Approximate values: calculated results with some random noise added.

Within approximate r²SCAN (VASP, relaxed, cells: 2), the electron barrier height shift for P for Si in plane 1 (site 3, with 2 Ti, 1 Ge and 2 Si as neighbours) at a contact of amorphous Ti0.62(Si,Ge)0.38 on Si0.5Ge0.5, sample 1 comes to about -0.04 eV.
For Si0.5Ge0.5 contacted by amorphous Ti0.50(Si,Ge)0.50 (sample 2) with Sb in place of Ge at site 3 of plane 5 (neighboring atoms: 2 Ge, 2 Si), the electron barrier height shift expected from approximate r²SCAN (VASP, relaxed, spin orbit: False) is about -0.7 eV.
The approximate HSE06 + SOC prediction for the electron barrier height shift of S for Si in plane 3 (site 2, with 4 Si as neighbours) at a contact of amorphous Ni0.50Si0.50 on Si, sample 4 is about -1.03 eV.
Within approximate r²SCAN (Ansatz, on VASP's structure), the electron barrier height shift for Ga for Si in the film (site 4, with 6 Ti and 2 Si as neighbours) at a contact of amorphous Ti0.50Si0.50 on Si, sample 15 comes to -0.1 eV.
In the case of Al replacing Si in the amorphous Ti0.50(Si,Ge)0.50 contact film on Si0.5Ge0.5 (site 11, 7 Ti and 3 Si neighbors, wide sample 3), the electron barrier height shift from approximate r²SCAN (VASP, relaxed) is -0.06 eV.
Q: What is the approximate HSE06 + SOC electron barrier height shift for substitutional S on Ge site 3 (4 Ti and 3 Si neighbors) in the amorphous Ti0.50(Si,Ge)0.50 contact film on Si0.5Ge0.5 (wide sample 3)? A: about -0.1 eV.
The electron barrier height shift for Si0.5Ge0.5 contacted by amorphous Ti0.50(Si,Ge)0.50 (sample 10) with Ga in place of Ge at site 3 of plane 3 (neighboring atoms: 2 Ge, 2 Si), according to approximate HSE06 (VASP, unrelaxed), is 0.6 eV.
